compound	functional	remark	Young modulus [GPa]
Al₀.₅₈Si₀.₁₉W₀.₁₇B₀.₀₆O₁.₅₆₁N₀.₁₉₃ glass	ML-r²SCAN+rVV10	a learned potential made the glass	106
amorphous Na54Nb34W12 oxide	ML-r²SCAN+rVV10	a learned potential made the glass	42.4
Ti₁₄As₂₅Sb₁₁Te₅₀ glass	ML-r²SCAN+rVV10	a learned potential made the glass	25.0
Si₀.₃₈Ta₀.₃₇Ca₀.₂₅O₀.₉₂₈N₀.₆₇₂ glass	ML-r²SCAN+rVV10	a learned potential made the glass	110
amorphous Si63Ca29B8 oxide	ML-r²SCAN+rVV10	a learned potential made the glass	63
glassy Nb₇₇P₂₃	ML-r2SCAN	a learned potential made the glass; the modulus is about 15% above a fully relaxed glass's	163
Zn-La-O glass (cation ratio Zn:La = 63:37)	ML-r²SCAN+rVV10	a learned potential made the glass	79
amorphous Mg77Si20Zr3 oxynitride with 14% N	ML-r²SCAN+rVV10	a learned potential made the glass	127
B₀.₇Al₀.₃O₀.₇₃₄N₀.₅₁ glass	ML-r²SCAN+rVV10	a learned potential made the glass	102
amorphous Zn34Sb31Ga20Si15 oxide	ML-r²SCAN+rVV10	a learned potential made the glass	89
glassy Ga₆₆Ta₁₅P₁₉	ML-r2SCAN	a learned potential made the glass; the modulus is about 15% above a fully relaxed glass's	96
(Lu₂O₃)₀.₂₉₉(SiO₂)₀.₂₄₇(TiO₂)₀.₂₃₄(GeO₂)₀.₂₂₁ glass	ML-r²SCAN+rVV10	a learned potential made the glass	99
Ba₀.₄₁Al₀.₃₄Ga₀.₂₅O₀.₈₁₈N₀.₃₁₈ glass	ML-r²SCAN+rVV10	a learned potential made the glass	70
(HfO₂)₀.₉₀₄(Al₂O₃)₀.₀₆₄(ZrO₂)₀.₀₃₂ glass	ML-r²SCAN+rVV10	a learned potential made the glass	153
amorphous Sn47In29As16Hf8 oxide	ML-r²SCAN+rVV10	a learned potential made the glass	113
(HfO₂)₀.₅₅(TeO₂)₀.₄₅ glass	ML-r²SCAN+rVV10	a learned potential made the glass	79
(Ta₂O₅)₀.₂₈₂(SiO₂)₀.₄₂₃(SrO)₀.₂₉₅ glass	ML-r²SCAN+rVV10	a learned potential made the glass	70
Ge₆Sb₃₉S₅₅ glass	ML-r²SCAN+rVV10	a learned potential made the glass	20.3
(WO₃)₀.₈(TiO₂)₀.₁₇₄(Ta₂O₅)₀.₀₂₆ glass	ML-r²SCAN+rVV10	a learned potential made the glass	43.7
Si₀.₈₁Ba₀.₁₄La₀.₀₂Al₀.₀₃O₁.₄₀₄N₀.₂₈₈ glass	ML-r²SCAN+rVV10	a learned potential made the glass	78
amorphous Zr38Hf26Si28B8	ML-r2SCAN	a learned potential made the glass; the modulus is about 15% above a fully relaxed glass's	129
(SnO₂)₀.₈₄₄(In₂O₃)₀.₀₈₁(Bi₂O₃)₀.₀₇₅ glass	ML-r²SCAN+rVV10	a learned potential made the glass	112
(SnO₂)₀.₆₃₃(In₂O₃)₀.₁₃(WO₃)₀.₂₃₇ glass	ML-r²SCAN+rVV10	a learned potential made the glass	102
glassy Fe₇₆Ni₁₁B₁₃	ML-r2SCAN	a learned potential made the glass; the modulus is about 15% above a fully relaxed glass's	156
Si₀.₆₉W₀.₃₁O₀.₃₄₈N₁.₃₀₈ glass	ML-r²SCAN+rVV10	a learned potential made the glass	181
(CaO)₀.₈₀₂(Y₂O₃)₀.₁₉₈ glass	ML-r²SCAN+rVV10	a learned potential made the glass	80
(ZnO)₀.₇₉₈(Ga₂O₃)₀.₀₉₃(SnO₂)₀.₁₀₉ glass	ML-r²SCAN+rVV10	a learned potential made the glass	100
Y₄₁Ge₃₁Se₂₈ glass	ML-r²SCAN+rVV10	a learned potential made the glass	63
Zn₇₃Zr₁₁N₁₆ glass	ML-r2SCAN	a learned potential made the glass; the modulus is about 15% above a fully relaxed glass's	84
(ZnO)₀.₅₄₂(ZrO₂)₀.₃₂₈(Al₂O₃)₀.₁₃ glass	ML-r²SCAN+rVV10	a learned potential made the glass	115
(Al₂O₃)₀.₆₂₆(SrO)₀.₃₇₄ glass	ML-r²SCAN+rVV10	a learned potential made the glass	103
amorphous Co61B39	ML-r2SCAN	a learned potential made the glass; the modulus is about 15% above a fully relaxed glass's	222